Surrogate-model predictions

surrogate HSE06 gives W on Zr's site next to interstitial Cu in monoclinic ZrO2 (P21/c) a binding energy Eb (isolated defects minus complex) for (W_{Zr}–Cuᵢ)•••• from W_{Zr}•• + Cuᵢ•• of -0.53 eV.

ML-predicted HSE06 gives a complex of a vanadium interstitial defect and a substitutional Te dopant in elemental silicon (Si) a binding energy Eb (isolated defects minus complex) for neutral defects of 0.98 eV.

ML-estimated HSE06 predicts that a vacancy of Al next to interstitial vanadium (V, which isn't a vacancy) in alpha-Al2O3 (R-3c) has a binding energy Eb (isolated defects minus complex) for (V_{Al}–vanadiumᵢ)′′ from V_{Al}′′′ + vanadiumᵢ• of 2.68 eV.

surrogate HSE06 predicts that a complex of Mn incorporated on the Ga sublattice and Fe incorporated on the Ga sublattice in gallium mononitride (GaN) has a binding energy Eb (isolated defects minus complex) for neutral defects of 0.22 eV.